# Approximate values from a learned model (not calculations)

ML-r2SCAN+rVV10 with HSE06 band edges run on F-43m GaP(111)A on P63mc CdS(11-20) finished: hole barrier from GaP into CdS = 0.85 eV
ML-HSE06 run on CaY2Se4 (I-42d) finished: optical permittivity ε_opt = 7.35
ML-r2SCAN run on MoZn₂O₄ (Imm2) finished: bulk modulus B = 170 GPa
ML-r2SCAN run on GaVO4 (Pm) finished: static relative permittivity = 11.2
ML-r2SCAN with HSE06 band edges run on Mg2GeO4 (Imma), Ir on Ge's site, in the growth that favours it most (remark: further charges may be stable) finished: formation energy ΔE_f with the Fermi level at the center of the bandgap = 0.81 eV
ML-r2SCAN run on Ga₂Li (R3̄m) finished: E_f = -0.22 eV/atom
ML-r2SCAN+U+rVV10 run on O₂Li₂F₉ (C2/c) finished: E_f = -1.12 eV/atom
ML-r2SCAN+rVV10 with HSE06 band edges run on cubic LiBr(100)/tetragonal Ba₂OTe(001) heterointerface finished: hole barrier from LiBr into Ba₂OTe = -2.06 eV